Rough figures, taken from calculations and perturbed at random.

The value we adopt for the approximate r2SCAN 3D migration barrier of Cr migration by the vacancy mechanism in Cu (Fm-3m, fcc, on Cu's site, paired with a vacancy of Cu) is 1.00 eV.
In this work, the migration barrier in the (0 0 1) plane for He interstitial migration in rhombohedral yttrium oxyfluoride (R-3m, #166, charge state 0) at the approximate r2SCAN level is 1.8 eV.
Next is Ru interstitial migration in diamond-cubic germanium (Fd-3m, #227, charge state 0, unpaired electrons: 2), where approximate HSE06 puts the 3D migration barrier at 1.07 eV.
The approximate HSE06 functional places the 3D migration barrier for diffusion of the Ge_In-V_In complex in bixbyite indium oxide (Ia-3, #206, charge state -2) at 2.12 eV.
Applied to Sb interstitial migration in rutile titanium dioxide (P42/mnm, #136, charge state +5) (remark: r2SCAN's barrier changed by -0.58 eV from the smaller supercell to the larger, so it may not be converged in the cell's size), approximate r2SCAN gives the migration barrier in the (0 0 1) plane as about 1.6 eV.
Checked the approximate HSE06 migration barrier in the (0 0 1) plane for Cl migration by the vacancy mechanism in La2O3 (P-3m1, hexagonal, on O's site, paired with a vacancy of O, charge +3) (remark: The guest and the vacancy have formal charges of one sign, so they may repel, and be kept together only by the definition; In r2SCAN a form with the empty site further from the guest, or the host further rearranged, lies up to 0.2 eV below the lowest compact form) and got about 1.35 eV.
Approximate r2SCAN | H interstitial migration in WC-type tantalum nitride (P-6m2, #187) | migration energy along [0 0 1] | about 2.13 eV
For the migration barrier in the (0 0 1) plane for Pt interstitial migration in hexagonal lanthanum oxide (P-3m1, #164, charge state 0), the approximate r2SCAN value is 1.07 eV.
For the 3D migration barrier of Sn interstitial migration in bixbyite scandium oxide (Ia-3, #206, charge state +4), approximate HSE06 yields about 2.65 eV.
With the approximate HSE06 functional, the migration barrier in the (0 0 1) plane for W interstitial migration in rhombohedral yttrium oxyfluoride (R-3m, #166, charge state +2) (remark: In r2SCAN the search met a form with two or more host atoms on other elements' sites, 3.1 eV under the path's top) works out to about 4.32 eV.
The predicted migration barrier in the (0 0 1) plane for Ru interstitial migration in hexagonal lanthanum oxide (P-3m1, #164, charge state +1, unpaired electrons: 1), using approximate HSE06, is 1.93 eV.
[approximate r2SCAN] The 3D migration barrier for Sb interstitial migration in zinc-blende aluminum arsenide (F-43m, #216, charge state +1) is about 1.25 eV.
Here the migration barrier in the (0 0 1) plane for Ar interstitial migration in tetragonal tin monoxide (P4/nmm, #129, charge state 0) (remark: The lowest form's or the saddle's largest moves, in the smaller cell and then in HSE06, add up to over 0.8 Å, so HSE06's value is less sure) is given by approximate r2SCAN as about 0.07 eV.
For the migration energy along [0 1 0] of N interstitial migration in θ-alumina (C2/m, #12, charge state -1), approximate HSE06 yields 0.6 eV.
